Machine-learning estimates, not calculations

VNi3(001)/zirconium monogermanide (001) interface; ML-r2SCAN+rVV10; work of separation: 3.41 J/m²
titanium hydride (112)/calcium zirconate (010) interface; ML-r2SCAN+rVV10 (remark: this method failed a lab check: work of separation); work of separation: 1.31 J/m²